Estimates, from a fitted model

ML-estimated heat conductivity [W m⁻¹ K⁻¹]
Cs6RbHg9I25: 0.239
Cu3S2: 2.74
PtSe1.85S0.15: 3.93
CaHo₂Te₄: 1.33
Mg₈SiSn₃: 3.84
YbGdSi2O7: 3.81
Sr₄MnGaSb₅: 1.04
La₄Ni₃Sb₂Si₆As₃: 11.9
Cd₂Si: 7.4
KS₅: 1.32
Ba₄ErAl₃O₁₀: 1.46
AlLiS₂: 10.4
MnZnF₃: 2.48
Cd₀.₈Be₀.₂Te: 1.76
K₄Nb₃F₁₉: 1.33
Li₂ZrWO₆: 3.40
Cu₃NbTe₃.₇₉Se₀.₂₁: 2.71
TiPRh: 8.7
Er₆ZnTe₂: 3.19
NbZnTe₃: 1.16
In₃TaFe₈: 10.5
Sn₀.₄₁Pb₀.₅₉S: 0.53
Si₂Ag₂Se₅ (P2₁/m, monoclinic): 0.66
BaMg₇BeSb₆: 1.86